Estimates for ideal, clean interfaces

## hexagonal HfB2(0001) on C15 MgCu2(111)
ML-estimated r²SCAN+rVV10 results
work of separation: 4.09 J/m²

## fcc Ag(100) on orthorhombic Sc2Te3(001)
ML-estimated r²SCAN+rVV10 results
remark: this method failed a lab check: work of separation
work of separation: 0.92 J/m²